* P-4m2 HgCdTe2(100) [zincblende (110)] with an I4/m Nb21S8(110) overlayer: ML-r2SCAN+rVV10 (remark: this method failed a lab check) work of separation 2.27 J/m²
* Pm-3m LaCd(100) with a F-43m BP(111)B overlayer: ML-r2SCAN+rVV10 (remark: this method failed a lab check) work of separation 3.32 J/m²
* MoNb3Ta5C8 in C2/m: ML-DFT (PBEsol) predicted energy band gap 0.00 eV
* Bi(0001) bonded to CuAlO2(01−12): ML-r2SCAN+rVV10 with HSE06 band edges Schottky barrier Φ_n 1.66 eV